Surrogate-model predictions for real and hypothetical materials (not calculations):

Sc2 Ta2 Y5 Zr6 (P1)
functional: ML-r2SCAN
resistivity–mean free path product along the worst axis: 32.6 ×10⁻¹⁶ Ω m²

Zn3Ge (Amm2)
functional: ML-r2SCAN
resistivity–mean free path product along the worst axis: 15.0 ×10⁻¹⁶ Ω m²